Learned estimates of DFT results for materials that may not exist

Within ML-r2SCAN with HSE06 band edges, WIr3 on AlN(10-10) (remark: this method failed a lab check) is found to have an electron barrier of 3.04 eV. Within ML-r2SCAN with HSE06 band edges, a film of RhTe<sub>2</sub> on ZnTe(001) (remark: this method failed a lab check) is found to have an electron barrier of 1.69 eV. Within ML-r2SCAN with HSE06 band edges, a film of Sc<sub>3</sub>RuC<sub>4</sub> on SiGe(110) (remark: this method failed a lab check) is found to have an electron barrier of 0.60 eV. Within ML-r2SCAN with HSE06 band edges, a film of NbRh<sub>3</sub> on β-Ga<sub>2</sub>O<sub>3</sub>(100) (remark: this method failed a lab check) is found to have an electron barrier of 0.61 eV. Within ML-r2SCAN with HSE06 band edges, a film of Cr<sub>3</sub>Ge on BeTe(001) (remark: this method failed a lab check) is found to have an electron barrier of 2.02 eV. Within ML-r2SCAN with HSE06 band edges, PdPb2 on N-terminated diamond(111) (remark: this method failed a lab check) is found to have an electron barrier of 0.46 eV. Within ML-r2SCAN with HSE06 band edges, a film of YPd<sub>3</sub> on AlN(000-1) (remark: this method failed a lab check) is found to have an electron barrier of 2.64 eV. a film of Y<sub>3</sub>Au<sub>2</sub> on β-Ga<sub>2</sub>O<sub>3</sub>(001) was studied in ML-r2SCAN with HSE06 band edges (remark: this method failed a lab check), where its electron barrier equals -0.07 eV. a film of CoGa on Ge(001) was studied in ML-r2SCAN with HSE06 band edges (remark: this method failed a lab check), where its electron barrier equals 0.57 eV. LaRu2 on CdTe(110) was studied in ML-r2SCAN with HSE06 band edges (remark: this method failed a lab check), where its electron barrier equals -0.21 eV. a film of W<sub>5</sub>Si<sub>3</sub> on Si(111), with segregated Be was studied in ML-r2SCAN with HSE06 band edges (remark: this method failed a lab check), where its electron barrier equals 0.56 eV. Within ML-r2SCAN with HSE06 band edges, a film of RhSn<sub>2</sub> on CdS(0001) (remark: this method failed a lab check) is found to have an electron barrier of 0.22 eV.